At the ML-r2SCAN meta-GGA level, Sr3Fe4Si2Rh10 (space group P3, No. 143) shows a real part of the dielectric constant at a wavelength of 633 nm of -0.2. According to ML-r2SCAN meta-GGA, Y3Ru2Si3 (space group Cmcm, No. 63) has a real part of the dielectric constant at a wavelength of 633 nm of 4.7. At the ML-r2SCAN meta-GGA level, ordered Sr0.5Ca0.5Au3 (space group Pm-3, No. 200) shows a real part of the dielectric constant at a wavelength of 633 nm of -1.9. At the ML-r2SCAN meta-GGA level, ZnRh2GaB (space group P4/mmm, No. 123) shows a real part of the dielectric constant at a wavelength of 633 nm of 5.7. According to ML-r2SCAN meta-GGA, Co2Au5Zn5 (space group C2/m, No. 12) has a real part of the dielectric constant at a wavelength of 633 nm of -11.3. According to ML-r2SCAN meta-GGA, Sr2Pd6Ge (space group P-3m1, No. 164) has a real part of the dielectric constant at a wavelength of 633 nm of -0.1. At the ML-r2SCAN meta-GGA level, FePd3Pt4 (space group C2/m, No. 12) shows a real part of the dielectric constant at a wavelength of 633 nm of -18.3. At the ML-r2SCAN meta-GGA level, RhP6Cu (space group P4/mmm) shows a real part of the dielectric constant at a wavelength of 633 nm of 9.6. According to ML-r2SCAN meta-GGA, LaZn3Ge3 (space group P21/m) has a real part of the dielectric constant at a wavelength of 633 nm of 6.1. At the ML-r2SCAN meta-GGA level, Cu9Al2Sb (space group P4/mmm, No. 123) shows a real part of the dielectric constant at a wavelength of 633 nm of -10.4. At the ML-r2SCAN meta-GGA level, YScRuGe (space group P4mm, No. 99) shows a real part of the dielectric constant at a wavelength of 633 nm of -0.1. At the ML-r2SCAN meta-GGA level, Pd4Rh3Cu2 (space group C2/m, No. 12) shows a real part of the dielectric constant at a wavelength of 633 nm of -21.0. At the ML-r2SCAN meta-GGA level, CaCdGe (space group P-62m, No. 189) shows a real part of the dielectric constant at a wavelength of 633 nm of 15.3. At the ML-r2SCAN meta-GGA level, Fe5Ir3 (space group P4/mmm) shows a real part of the dielectric constant at a wavelength of 633 nm of 2.8. According to ML-r2SCAN meta-GGA, ErFeIrSn (space group F-43m, No. 216) has a real part of the dielectric constant at a wavelength of 633 nm of 2.6. According to ML-r2SCAN meta-GGA, CaInSn (space group P21/c, No. 14) has a real part of the dielectric constant at a wavelength of 633 nm of -5.1.